ML estimates for materials that may not exist (not simulated directly).

- monoclinic Pr<sub>2</sub>(CN<sub>2</sub>)<sub>3</sub> [C2/m]: ML-r2SCAN mean sound velocity v<sub>m</sub> 3.23 km/s
- Cu5Al [Cmmm]: ML-r2SCAN mean sound velocity v<sub>m</sub> 2.87 km/s
- monoclinic SrFeAsO [P2/m]: ML-r2SCAN mean sound velocity v<sub>m</sub> 2.80 km/s
- rhombohedral Ta-In-Ga-Sn compound TaIn<sub>3</sub>Ga<sub>12</sub>Sn<sub>3</sub> [R-3m]: ML-r2SCAN mean sound velocity v<sub>m</sub> 1.85 km/s
- tetragonal Sr<sub>5</sub>Y<sub>3</sub>MgZn<sub>10</sub>Pd<sub>3</sub> [P4/mmm]: ML-r2SCAN mean sound velocity v<sub>m</sub> 2.27 km/s
- monoclinic In<sub>2</sub>NpBr<sub>4</sub>Cl<sub>2</sub> [C2/m]: ML-r2SCAN+rVV10 mean sound velocity v<sub>m</sub> 1.26 km/s
- tetragonal calcium iridium tin silicide CaIr<sub>6</sub>Sn<sub>3</sub>Si [P4/mmm]: ML-r2SCAN mean sound velocity v<sub>m</sub> 2.65 km/s
- orthorhombic Ti-In-Ga compound Ti<sub>3</sub>InGa [Cmmm]: ML-r2SCAN mean sound velocity v<sub>m</sub> 3.50 km/s
- SrTi [Pnma]: ML-r2SCAN mean sound velocity v<sub>m</sub> 2.30 km/s
- BaSrZn2F8 [I-4]: ML-r2SCAN mean sound velocity v<sub>m</sub> 2.12 km/s
- orthorhombic Mg-Pd-Zn compound Mg<sub>5</sub>Pd<sub>6</sub>Zn [Immm]: ML-r2SCAN mean sound velocity v<sub>m</sub> 2.49 km/s
- tetragonal Ca-Sc-Ag compound CaSc<sub>2</sub>Ag<sub>3</sub> [P4/mmm]: ML-r2SCAN mean sound velocity v<sub>m</sub> 2.40 km/s